Cs2Co3S4 in Ibam, (112) surface, from the bulk band edges / ML-HSE06 / ionization potential 5.1 eV